According to ML-r²SCAN, SrGe2S3 in R32 has a formation energy per atom of -0.93 eV atom⁻¹.

At the ML-r²SCAN level, La4Hf2Sc2NiSb6 in R-3m shows a shear modulus of 37.9 GPa.